Surrogate-model predictions

## BaAu2O4 (100)/ThSiO4 (110) junction
estimated r²SCAN+rVV10 results
ideal work of separation (W_sep): 1.91 J/m²

## Hf2Te (001)/Rb2HgO2 (001) junction
estimated r²SCAN+rVV10 results
remark: this method failed a lab check: work of separation
ideal work of separation (W_sep): 0.21 J/m²

## Fm-3m CoSi2(110) on P63/mmc Nb2GaC(10-10)
estimated r²SCAN+rVV10 results
ideal work of separation (W_sep): 2.18 J/m²

## PrHg (111)/SiC (111)B [F-43m] junction
estimated r²SCAN+rVV10 results
remark: this method failed a lab check: work of separation
ideal work of separation (W_sep): 3.22 J/m²

## Pd3Te2 (110)/MgGeO3 (11-1) junction
estimated r²SCAN+rVV10 results
remark: this method failed a lab check: work of separation
ideal work of separation (W_sep): 0.85 J/m²

## SrCaGe (001)/Si2N2O (100) junction
estimated r²SCAN+rVV10 results
ideal work of separation (W_sep): 2.61 J/m²

## Zr (10-10)/TiSi2 (001) [Cmcm] junction
estimated r²SCAN+rVV10 results
ideal work of separation (W_sep): 3.61 J/m²

## Ni2B (101)/NbP (103) junction
estimated r²SCAN+rVV10 results
ideal work of separation (W_sep): 3.27 J/m²